crystal  space group  case  functional  remark  result
Sr7Hf(BO3)6  R-3  Be on B's site  ML-r²SCAN with HSE06 band edges  further charges may be stable  (0/-) acceptor level above the valence band 1.51 eV
HfPd  Cmcm  -  ML-r²SCAN, from the Fermi surface  -  average Drude plasma frequency 3.68 eV
LaYTi2O7  Fmm2  -  ML-HSE  -  high-frequency dielectric constant ε∞ 4.75
Mo(111)–1L-HfS2 interface  -  -  ML-r²SCAN+rVV10 with HSE06 band edges  this method failed a lab check  n-type SBH 0.38 eV
β-AlInxGa1−xO3 (x = 0.25)/β-AlGaO3 heterostructure (substrate: β-Al0.5Ga1.5O3(001))  -  -  an ML model of a dielectric-dependent hybrid with spin–orbit coupling  this method failed a lab check  VBO (β-AlIn0.25Ga0.75O3 − β-AlGaO3) 0.01 eV
CuBi3  P-3  -  ML-r²SCAN+rVV10  -  enthalpy of formation 0.12 eV per atom
amorphous In69Al18Zn8Ta5 oxide  -  -  ML-r²SCAN+rVV10  a learned potential made the glass  elastic modulus 111 GPa
Zr4CoRh  P4/mmm  -  ML-r²SCAN  -  bare plasma frequency ωpl 3.69 eV
CaYPdAu (113) surface  Amm2  -  ML-GGA-PBEsol  -  specific surface energy 0.96 J/m^2
Zr  P6/mmm  dilute Ga solute  ML-r²SCAN  -  E_sol relative to the pure solute element -0.85 eV
LiAl  P63/mmc  -  ML-r²SCAN  -  K0 45.5 GPa
Sr2Ag2Ge (001) surface  C2/m  -  ML-r²SCAN  -  workfunction 2.81 eV